Predictions of a model fitted to DFT for real and hypothetical materials (not first-principles results).

[ML-HSE06+SOC] In0.4375Ga0.5625As/AlAs0.125P0.875 on InAs(001) (remark: this method failed a lab check): barrier height for holes going from In0.4375Ga0.5625As to AlAs0.125P0.875 = 0.50 eV
[ML-HSE06+SOC] Si0.09375Ge0.90625/In0.75Ga0.25As on In0.25Al0.75As(001) (remark: this method failed a lab check): barrier height for holes going from Si0.09375Ge0.90625 to In0.75Ga0.25As = 0.39 eV
[ML-HSE06+SOC] Sn0.125Si0.875/Si0.28125Ge0.625Sn0.09375 interface, pseudomorphic on Si(001) (remark: this method failed a lab check): barrier height for holes going from Si0.875Sn0.125 to Si0.28125Ge0.625Sn0.09375 = -0.49 eV
[ML-HSE06+SOC] Ge/Al0.0625Ga0.9375As on GaP(001) (remark: this method failed a lab check): barrier height for holes going from Ge to Al0.0625Ga0.9375As = 0.67 eV